These calculated values have been blurred a little, so none is exact

{"formula": "aluminum nitride", "case": "complex formed by a Ca-for-Al substitution and a Ca-for-Al substitution", "xc": "approximate HSE06", "(−1/0) thermodynamic transition level above the valence band edge [eV]": 1.52}